The ML-estimated polycrystalline bulk modulus of CaTaF7 is of order 39.5 GPa.

The ML-estimated Debye temperature Θ_D of HoFeNi4 is of order 394 K.

The ML-estimated polycrystalline bulk modulus of NiFeO(BO3) is of order 169 GPa.

The ML-estimated formation enthalpy of MgCuN is of order -0.42 eV/atom.

The ML-estimated band gap of NaBeP is of order 2.64 electronvolts.

The ML-estimated shear modulus of Li0.95Y0.05 is of order 5.1 GPa.

The ML-estimated surface electron affinity of ZnSr2C2BrN3 is of order 1.81 eV.

The ML-estimated formation enthalpy of BeWSe4 is of order -0.46 eV/atom.

The ML-estimated elastic constant C12 of F2 is of order 6.9 GPa.

The ML-estimated polycrystalline Young's modulus of Nb2Sn0.99Al0.01C is of order 225 GPa.

The ML-estimated Debye temperature Θ_D of ScAu2Ga is of order 228 K.

The ML-estimated coefficient of linear thermal expansion of KSn2BiO6 is of order 10 ppm/K.

The ML-estimated polycrystalline Young's modulus of NdNbMoC3 is of order 306 GPa.

The ML-estimated formation enthalpy of NiAu5 is of order 0.09 eV/atom.

The ML-estimated static dielectric constant of Ce0.018Ba2YbNb0.5Sb0.5O6.036 is of order 29.

The ML-estimated refractive index of K9RbPb2SeO12 is of order 1.73.